Machine-learning estimates, not calculations

* I41/amd ScVO4(100) on P63/mmc MoTe2(0001): ML-predicted r2SCAN+rVV10 separation work 0.35 J/m2
* film of tetragonal Zr₂Ni(101) on monoclinic BaBiO₃(010): ML-predicted r2SCAN+rVV10 (remark: this method failed a lab check: work of separation) separation work 4.34 J/m2